Values estimated by a neural network (not calculations).

At the ML-HSE06 level, rubidium magnesium fluoride (RbMgF₃) in Pm3̄m shows a formation energy of -3.38 eV per atom.

At the ML-r2SCAN level, Ca₄Pd₈Au in Fd3̄m shows a formation energy of -0.66 eV per atom.

At the ML-r2SCAN level, Cu₄ZrPtIr₂O₁₆ in Cmm2 shows a formation energy of -0.99 eV per atom.

According to ML-r2SCAN+U, Mn₄TeW₃O₁₆ in Fmm2 has a formation energy of -1.99 eV per atom.

At the ML-r2SCAN level, Yb₂S₇B₃ in P6/mmm shows a formation energy of -1.11 eV per atom.

At the ML-r2SCAN+rVV10 level, WO2F2 in P2/c shows a formation energy of -2.62 eV per atom.

At the ML-r2SCAN level, Ba₈Hg₃Bi₂O₁₄ in P1 shows a formation energy of -2.11 eV per atom.

At the ML-r2SCAN level, Zr₃SiO₈ in Pmmm shows a formation energy of -3.46 eV per atom.

At the ML-r2SCAN+rVV10 level, AuMo₆Se₆ in C2/m shows a formation energy of -0.42 eV per atom.

According to ML-r2SCAN, BaYMgIn in F4̄3m has a formation energy of -0.26 eV per atom.

At the ML-r2SCAN+U level, CaPaMo₂O₈ in I4̄ shows a formation energy of -2.79 eV per atom.

According to ML-r2SCAN, Cu₂Ag₃Au₂ in Cmmm has a formation energy of 0.01 eV per atom.

At the ML-r2SCAN level, MgRh₂Ga₃ in Cmmm shows a formation energy of -0.54 eV per atom.

According to ML-r2SCAN, La₂Th₆Mo₃N₁₂ in Cmmm has a formation energy of -1.53 eV per atom.

According to ML-r2SCAN+rVV10, cesium calcium phosphate (CsCaPO₄) in P4/nmm has a formation energy of -2.85 eV per atom.

At the ML-r2SCAN level, Ti₄Ge in R3̄m shows a formation energy of -0.29 eV per atom.

At the ML-r2SCAN+rVV10 level, Cs2GeSb2Se6 in P21/c shows a formation energy of -0.71 eV per atom.

According to ML-r2SCAN, Na₂CaSi₄Pd₄ in Cmme has a formation energy of -0.57 eV per atom.

At the ML-r2SCAN level, YScCuAg in F4̄3m shows a formation energy of -0.21 eV per atom.

According to ML-r2SCAN+rVV10, BaSiBi₂ in P4/mmm has a formation energy of -0.33 eV per atom.

According to ML-r2SCAN, Pt₄Ag₇ in Cm has a formation energy of -0.01 eV per atom.

At the ML-r2SCANh level, KDyO2 in R-3m shows a formation energy of -3.06 eV per atom.

According to ML-r2SCAN, Sr₂CaPd₄Ga₃ in P4̄m2 has a formation energy of -0.71 eV per atom.

At the ML-r2SCAN level, KBa2N2F7 in Cc shows a formation energy of -2.79 eV per atom.